Estimates for ideal, clean interfaces

* orthorhombic ThS2(011) on monoclinic MgWO4(110): estimated r2SCAN+rVV10 work of separation 1.1 J/m²
* Im-3m Fe(111) on Fm-3m HfO2(111): estimated r2SCAN+rVV10 (remark: this method failed a lab check: work of separation) work of separation 1.4 J/m²
* D0a Cu3Al(021) on hexagonal GaN(10-10): estimated r2SCAN+rVV10 (remark: this method failed a lab check: work of separation) work of separation 1.9 J/m²
* orthorhombic PtSi(011) on 3C-Ag(110): estimated r2SCAN+rVV10 work of separation 2 J/m²
* cubic MgPd(100) on hexagonal YSi2(10-10): estimated r2SCAN+rVV10 work of separation 3.3 J/m²
* monoclinic LaNbO4(110) on trigonal MgBr2(0001): estimated r2SCAN+rVV10 work of separation 0.3 J/m²
* Pm-3n Mo3Ge(100) on Pm-3m CsHgF3(100): estimated r2SCAN+rVV10 (remark: this method failed a lab check: work of separation) work of separation 3.2 J/m²
* tetragonal MnGa(001) on rhombohedral MoB2(10-14): estimated r2SCAN+rVV10 work of separation 4.2 J/m²